# Machine-learning estimates for known or invented materials (not calculations)

ML-r2SCAN+rVV10 predicts that non-crystalline (HfO₂)₀.₆₉(TiO₂)₀.₃₁ (remark: a learned potential made the glass) has a density (d) of 7.92 g cm⁻³.
ML-r2SCAN+rVV10 predicts that non-crystalline As₃₆Te₄₂S₂₂ (remark: a learned potential made the glass) has a density (d) of 4.74 g cm⁻³.